# Machine-learning estimates for known or invented materials (not first-principles results)

When N at the O position in ZnGeO₃ (space group R-3) is calculated with ML-hybrid DFT (HSE06) (remark: further charges may be stable), the acceptor ionization energy (0/−) is 2.2 eV.
We ran ML-r²SCAN+rVV10 on the scheelite-structured PbWO₄ (101)/RuAl (110) interface (remark: this method failed a lab check) and found that its work of separation W_sep is 0.8 J/m^2.